These calculated values have been blurred a little, so none is exact.

This section concerns Cl on O's site next to Si on Zr's site in monoclinic ZrO2 (P21/c) (remark: the host may rearrange around Cl_O–Si_Zr(+3)), whose (3+/+) level relative to the valence band maximum in approximate PBE0 is about 1.16 eV.
For Sb$_2$Te$_3$(0001) (R$\bar{3}$m) with a CdZnTe$_2$(100) (P$\bar{4}$m2) [zincblende (110)] overlayer, the conduction band offset of CdZnTe$_2$ with respect to Sb$_2$Te$_3$ at the approximate r²SCAN+rVV10 with HSE06 band edges level of theory is 1.2 eV.
The approximate r2SCAN meta-GGA number for the E(d = 4.74 Å) − E(nearest pair) for q = 0 (lowest found) of Al on Hf's site next to F on O's site in HfZrO4 (Pc, an ordered alloy) is about 0.43 eV.
Property: (-/2-) level relative to the valence band maximum; system: a Mg dopant on an Al site neighboring an Al vacancy in wurtzite AlN (remark: Mg_Al–v_Al can rearrange into a lower defect); approximate HSE06 hybrid DFT value: about 2.19 eV.
Note that the approximate r²SCAN+rVV10 with HSE06 band edges valence band offset of ZrSeS with respect to InOBr for InOBr on ZrSeS (remark: this method failed a lab check: barrier for holes) is 1.51 eV.
Question: For vacancy-mediated La diffusion on the Hf sublattice in monoclinic HfO$_2$ (q=-5), what is the E$_{mig}$ along [0 0 1] in approximate HSE06 hybrid DFT? Answer: 2.78 eV.
When the amorphous ZrO$_2$/crystalline HfC interface, interfacial oxygen 2 nm⁻² (remark: a learned potential made the glass) is treated with approximate r2SCAN meta-GGA, the W$_{sep}$ (unrelaxed) is about 3.1 J/m^2.
Evaluating the Φ$_{Bn}$ for a film of TiGe$_2$ on N-terminated diamond(111) (remark: this method failed its lab check) with approximate r²SCAN with HSE06 band edges gives 0.55 eV.
As for an Y dopant on an Al site neighboring a Zr dopant on an Al site in α-Al$_2$O$_3$ (remark: some electrons of Y_Al–Zr_Al(-2) may be the host's own; some electrons of Y_Al–Zr_Al(-3) may be the host's own), the (2-/3-) level relative to the valence band maximum with approximate r2SCAN meta-GGA comes out at 7.65 eV.
The approximate r2SCAN meta-GGA upper limit on E$_{mig}$ for 3D diffusion for Cl$_{\mathrm{i}}$ diffusion in tetragonal ZrO$_2$ (q=+1) (remark: r2SCAN's barrier changed by -1.27 eV from the smaller supercell to the larger, so it may not be converged in the cell's size; With this defect the whole of the smaller supercell can distort from the tetragonal structure, and fall in r2SCAN by 1.2 eV) is 1.51 eV.
Within the approximate r2SCAN meta-GGA approximation, the energy difference ΔE when replacing N in the fourth GaN atomic layer, measured from the main interface site for Bi in place of N at the interface of Al0.25Ga0.75N on GaN(0001) (2.85×10¹⁴ per cm²) takes the value 0.01 eV.
The approximate HSE06 hybrid DFT value of the E$_b$ (isolated defects minus complex) for neutral defects for a Be dopant on a Ga site neighboring a Sn dopant on a Ga site in zincblende GaAs is about 1.7 eV.
Note that the approximate r2SCAN meta-GGA 3D migration barrier for vacancy-mediated P diffusion on the As sublattice in zincblende GaAs (q=-1) is about 2.22 eV.
With approximate HSE06 hybrid DFT, the conduction band offset of In$_{0.5}$Ga$_{0.5}$As with respect to InP for the interface of In0.5Ga0.5As on InP(001) is -0.25 eV.
This section concerns a PtSTe/WTe$_2$ heterobilayer (remark: this method failed a lab check: barrier for holes), whose valence band offset of WTe$_2$ with respect to PtSTe in approximate r²SCAN+rVV10 with HSE06 band edges is about -0.13 eV.
